Properties predicted by machine learning for possibly hypothetical materials (not calculations)

Within ML-r2SCAN+rVV10, Co(0001) on top of N-ended Ti3AlN(111) (antiperovskite type) (remark: this method failed a lab check) is found to have a reversible work per unit area to separate the interface into two free surfaces of 3.96 J m-2.
Tl(0001) on V-ended V3Si(001) (A15 structure) was studied in ML-r2SCAN+rVV10 (remark: this method failed a lab check), where its reversible work per unit area to separate the interface into two free surfaces equals 1.88 J m-2.
Within ML-r2SCAN+rVV10, Mg(0001) on top of BaF2(111) (fluorite type) (remark: this method failed a lab check) is found to have a reversible work per unit area to separate the interface into two free surfaces of 0.40 J m-2.
Within ML-r2SCAN+rVV10, Cu3Au(111) on top of MgSiN2(100) (β-NaFeO2 type) (remark: this method failed a lab check) is found to have a reversible work per unit area to separate the interface into two free surfaces of 1.80 J m-2.
Within ML-r2SCAN+rVV10, Ni(111) on top of KTaO3(110) (cubic perovskite type) (remark: this method failed a lab check) is found to have a reversible work per unit area to separate the interface into two free surfaces of 1.12 J m-2.
Ca(111) on top of Nb2C(0001) (anti-CdI2 type) was studied in ML-r2SCAN+rVV10 (remark: this method failed a lab check), where its reversible work per unit area to separate the interface into two free surfaces equals 2.23 J m-2.
Ru(0001) on top of Ta-ended Ta2N(10−11) (ε-Fe2N type) was studied in ML-r2SCAN+rVV10 (remark: this method failed a lab check), where its reversible work per unit area to separate the interface into two free surfaces equals 5.32 J m-2.
Al(001) on top of ZnO(10−10) (wurtzite type) was studied in ML-r2SCAN+rVV10 (remark: this method failed a lab check), where its reversible work per unit area to separate the interface into two free surfaces equals 1.74 J m-2.
Within ML-r2SCAN+rVV10, Al3Sc(111) on top of Sr-ended SrSnO3(010) (orthorhombic perovskite type) (remark: this method failed a lab check) is found to have a reversible work per unit area to separate the interface into two free surfaces of 1.02 J m-2.
Within ML-r2SCAN+rVV10, Ca(111) on top of TiN(001) (rock salt type) (remark: this method failed a lab check) is found to have a reversible work per unit area to separate the interface into two free surfaces of 1.30 J m-2.
W(110) on LaScO3(010) (orthorhombic perovskite structure) was studied in ML-r2SCAN+rVV10 (remark: this method failed a lab check), where its reversible work per unit area to separate the interface into two free surfaces equals 1.84 J m-2.
Ni(111) on top of B-ended VB2(0001) (aluminium diboride type) was studied in ML-r2SCAN+rVV10 (remark: this method failed a lab check), where its reversible work per unit area to separate the interface into two free surfaces equals 4.63 J m-2.
Cu3Au(111) on top of WO2(111) (tugarinovite type) was studied in ML-r2SCAN+rVV10 (remark: this method failed a lab check), where its reversible work per unit area to separate the interface into two free surfaces equals 1.51 J m-2.
CoAl(110) on Mo-ended MoC(0001) (tungsten carbide structure) was studied in ML-r2SCAN+rVV10 (remark: this method failed a lab check), where its reversible work per unit area to separate the interface into two free surfaces equals 4.58 J m-2.
Within ML-r2SCAN+rVV10, Sr(111) on top of Li2SiO3(100) (lithium metasilicate type) (remark: this method failed a lab check) is found to have a reversible work per unit area to separate the interface into two free surfaces of 0.44 J m-2.
Al(001) on top of SrHfO3(001) (orthorhombic perovskite type) was studied in ML-r2SCAN+rVV10 (remark: this method failed a lab check), where its reversible work per unit area to separate the interface into two free surfaces equals 1.39 J m-2.
Hf(0001) on top of RhSi(001) (FeSi type) was studied in ML-r2SCAN+rVV10 (remark: this method failed a lab check), where its reversible work per unit area to separate the interface into two free surfaces equals 4.15 J m-2.
Co(0001) on top of Ti5Si3(10−10) (Mn5Si3 type) was studied in ML-r2SCAN+rVV10 (remark: this method failed a lab check), where its reversible work per unit area to separate the interface into two free surfaces equals 4.23 J m-2.
Zn(0001) on top of Al-ended LiAlO2(101) (γ-LiAlO2 type) was studied in ML-r2SCAN+rVV10 (remark: this method failed a lab check), where its reversible work per unit area to separate the interface into two free surfaces equals 0.85 J m-2.
Au(001) on TiB(210) (FeB structure) was studied in ML-r2SCAN+rVV10 (remark: this method failed a lab check), where its reversible work per unit area to separate the interface into two free surfaces equals 3.28 J m-2.
Within ML-r2SCAN+rVV10, Pt(111) on Mo2N(101) (anti-anatase structure) (remark: this method failed a lab check) is found to have a reversible work per unit area to separate the interface into two free surfaces of 3.79 J m-2.
Ga(010) on top of Si3N4(0001) (α-silicon nitride structure) was studied in ML-r2SCAN+rVV10 (remark: this method failed a lab check), where its reversible work per unit area to separate the interface into two free surfaces equals 1.54 J m-2.
Pt3Sn(111) on top of BaSO4(100) (baryte type) was studied in ML-r2SCAN+rVV10 (remark: this method failed a lab check), where its reversible work per unit area to separate the interface into two free surfaces equals 0.51 J m-2.
Within ML-r2SCAN+rVV10, Bi(0001) on top of In2O3(01−12) (corundum structure) (remark: this method failed a lab check) is found to have a reversible work per unit area to separate the interface into two free surfaces of 0.70 J m-2.
Mg(0001) on TaN-ended TaN(0001) (ε-TaN structure) was studied in ML-r2SCAN+rVV10 (remark: this method failed a lab check), where its reversible work per unit area to separate the interface into two free surfaces equals 2.54 J m-2.
Within ML-r2SCAN+rVV10, Al3Sc(111) on top of W2B(101) (CuAl2 type) (remark: this method failed a lab check) is found to have a reversible work per unit area to separate the interface into two free surfaces of 3.98 J m-2.
Ga(010) on top of Mo2N(101) (anti-anatase type) was studied in ML-r2SCAN+rVV10 (remark: this method failed a lab check), where its reversible work per unit area to separate the interface into two free surfaces equals 2.61 J m-2.
Within ML-r2SCAN+rVV10, CuPd(110) on top of Mg2SiO4(100) (olivine type) (remark: this method failed a lab check) is found to have a reversible work per unit area to separate the interface into two free surfaces of 1.05 J m-2.
Tl(0001) on top of ScB2(10−11) (aluminium diboride type) was studied in ML-r2SCAN+rVV10 (remark: this method failed a lab check), where its reversible work per unit area to separate the interface into two free surfaces equals 1.40 J m-2.
CuZn(110) on top of PbO(001) (litharge type) was studied in ML-r2SCAN+rVV10 (remark: this method failed a lab check), where its reversible work per unit area to separate the interface into two free surfaces equals 0.53 J m-2.
Within ML-r2SCAN+rVV10, AgMg(110) on PtCoO2(01−12) (delafossite structure) (remark: this method failed a lab check) is found to have a reversible work per unit area to separate the interface into two free surfaces of 2.34 J m-2.
Within ML-r2SCAN+rVV10, Pt(111) on CoSi(001) (FeSi structure) (remark: this method failed a lab check) is found to have a reversible work per unit area to separate the interface into two free surfaces of 4.11 J m-2.